ML-HSE06 hybrid DFT gives O$_{13}$P$_{3}$SiSn$_{2}$Ti (P$\bar{1}$) an estimated E$_{gap}$ of 2.9 eV.